| Crystal | Symmetry | Case | Theory | Adsorption energy of H by RPBE [eV] |
|---|---|---|---|---|
| CsLaPdO₃ | C2/m | (110) slab | ML-RPBE | -0.62 |